# Values estimated by a neural network for materials that may not exist (not calculations)

[ML-DFT-r2SCAN] KSr3Be3(BO3)3F4 in R3m: shear modulus μ = 34.1 GPa